Neural-network predictions for real and hypothetical materials (not calculations).

With ML-r²SCAN, we obtain for monoclinic GeAs2O4 (No. 14) a K_0 of 14 GPa.
Calculations on Fe68B22Co10 glass with ML-r²SCAN (remark: a learned potential made the glass) yield a material density of 7.4 g/cm^3.
Calculations on orthorhombic NiO2At (No. 20) with ML-r2SCAN+U yield a Drude plasma energy ħΩ_p of 3.0 eV.
With an ML model of a learned potential, we obtain for 98SiO2-2Ta2O5 glass (mol%) a mass density ρ_m of 2.4 g/cm^3.
With ML-r2SCAN+U, we obtain for Co2V2O7 (C2/m) a hole effective mass of 4 m_e.
Calculations on the (100) surface of Na3Ca2OsO6 (C2/m) with ML-r²SCAN yield an ionization potential (IP) of 2.7 eV.
With ML-r2SCAN+rVV10, we obtain for triclinic BeGe2Sb2 (No. 1) a ΔH_f of 0.0 eV atom⁻¹.
Calculations on a Sb substitutional on Te in orthorhombic TlScTe3 (No. 36) (at the defect's most favorable μ limit) with ML-r2SCAN+rVV10 with HSE06 band edges (remark: further charges may be stable) yield a defect formation energy E^f for a mid-gap Fermi level of 0.7 eV.
Calculations on the (111) surface of Cs2ZrI6 (Fm-3m) with ML-r2SCAN+rVV10 yield an ionization potential (IP) of 5.8 eV.
With ML-r2SCAN+rVV10, we obtain for monoclinic Ge2P2S6 (No. 7) (temperature: 300) a direction-averaged phonon thermal conductivity of the isotopically pure crystal at 300 K from the Boltzmann transport equation with r2SCAN of 1.1 W/(m·K).
Calculations on bismuth(0001) bonded to nickel germanide (111) (MnP structure) with ML-r2SCAN+rVV10 (remark: this method failed a lab check) yield a reversible work per unit area to separate the interface into two free surfaces of 0.9 J/m^2.
Calculations on 54.3SiO2-12.3B2O3-22.2TiO2-11.1Al2O3 glass (mol%) with ML-r²SCAN (remark: a learned potential made the glass) yield a low-frequency dielectric constant of 5.7.